Rough figures, taken from calculations and perturbed at random

1. ferroelectric orthorhombic hafnia, Y_Hf-Y_Hf pair: approximate DFT-HSE06 binding energy (positive if they attract) (Y_Hf(-1) + Y_Hf(-1) → Y_Hf–Y_Hf(-2)) 0.09 eV